Estimates from a network trained on simulations for possibly hypothetical materials (not simulated directly).

Pnma titanium monosilicide (001) deposited on P63mc zinc oxide (11-20) | ML-r²SCAN+rVV10 (remark: this method failed a lab check) | work per unit area to separate the interface into two free surfaces: 1.9 J/m^2